{"compound": "Ni2Pd4Tc3", "space_group": "C2/m", "method": "ML-HSE06 hybrid DFT", "predicted electronic band gap [eV]": 0.0}
{"compound": "Tl2SeOF4", "space_group": "Cmcm", "method": "ML-HSE06 hybrid DFT", "predicted electronic band gap [eV]": 4.7}
{"compound": "Cu2CoSnS4", "space_group": "I-4", "method": "ML-DD-r2SCANH with spin-orbit coupling", "predicted electronic band gap [eV]": 1.3}
{"compound": "Au5RuSb5IF36", "space_group": "P-1", "method": "ML-HSE06 hybrid DFT", "predicted electronic band gap [eV]": 1.5}
{"compound": "Na3LiZrO4", "space_group": "C2/c", "method": "ML-HSE06 hybrid DFT", "predicted electronic band gap [eV]": 5.2}
{"compound": "Ga2SnS", "space_group": "P-4m2", "method": "ML-DD-RSH-CAM with spin-orbit coupling", "predicted electronic band gap [eV]": 0.3}
{"compound": "GaCrO3", "space_group": "R32", "method": "ML-HSE06 hybrid DFT", "predicted electronic band gap [eV]": 4.7}
{"compound": "C14H32I4P2Te2", "space_group": "P-1", "method": "ML-HSE06 hybrid DFT", "predicted electronic band gap [eV]": 2.3}
{"compound": "GdScZn2As2O2", "space_group": "P4mm", "method": "ML-HSE06 hybrid DFT", "predicted electronic band gap [eV]": 1.5}
{"compound": "Pb7Ir3S20", "space_group": "Cmmm", "method": "ML-HSE06 hybrid DFT", "predicted electronic band gap [eV]": 0.0}
{"compound": "Ca2Ti15Sb2PbO37", "space_group": "P-1", "method": "ML-HSE06 hybrid DFT", "predicted electronic band gap [eV]": 3.4}
{"compound": "La2Pd3PtGe2", "space_group": "P3m1", "method": "ML-HSE06 hybrid DFT", "predicted electronic band gap [eV]": 0.0}
{"compound": "Sn15Sb3O14", "space_group": "Cm", "method": "ML-HSE06 hybrid DFT", "predicted electronic band gap [eV]": 0.0}
{"compound": "C16H20FNO2", "space_group": "P1", "method": "ML-HSE06 hybrid DFT", "predicted electronic band gap [eV]": 4.9}
{"compound": "K3CdAsSe", "space_group": "R-3m", "method": "ML-HSE06 hybrid DFT", "predicted electronic band gap [eV]": 1.6}
{"compound": "Rb4Mg3SnCl12", "space_group": "Im-3m", "method": "ML-HSE06 hybrid DFT", "predicted electronic band gap [eV]": 4.5}
{"compound": "CaAuScTe3", "space_group": "P2_1/m", "method": "ML-HSE06 hybrid DFT", "predicted electronic band gap [eV]": 0.5}
{"compound": "RbSrNbO4", "space_group": "P2_1/m", "method": "ML-HSE06 hybrid DFT", "predicted electronic band gap [eV]": 5.8}
{"compound": "Zr2Ru5SiB2", "space_group": "Cmmm", "method": "ML-HSE06 hybrid DFT", "predicted electronic band gap [eV]": 0.0}
{"compound": "ZrTi2N4", "space_group": "Pnma", "method": "ML-DD-RSH-CAM with spin-orbit coupling", "predicted electronic band gap [eV]": 0.8}
{"compound": "GaH36C34Br2N4", "space_group": "C2/c", "method": "ML-HSE06 hybrid DFT", "predicted electronic band gap [eV]": 1.3}
{"compound": "CdTiMo3O12", "space_group": "P63/m", "method": "ML-HSE06 hybrid DFT", "predicted electronic band gap [eV]": 4.4}
{"compound": "cobalt hydrogencyanamide", "space_group": "Pnnm", "method": "ML-HSE06 hybrid DFT", "predicted electronic band gap [eV]": 3.5}
{"compound": "Hf23Ti8MoO64", "space_group": "Cm", "method": "ML-HSE06 hybrid DFT", "predicted electronic band gap [eV]": 2.7}